Calculated results with some random noise added

With approximate DFT (r2SCAN), we obtain for interstitial vanadium diffusion in As1 B1 (F-43m, cubic) (zinc-blende, charge state 0, unpaired electrons: 1) (remark: If the spin changes on the way, to 3 unpaired electrons, the barrier in r2SCAN could be as low as 2.75 eV; If the spin changes on the way, to 3 unpaired electrons, the barrier in HSE06 could be as low as 2.60 eV) an energy barrier for three-dimensional migration of 2.52 eV.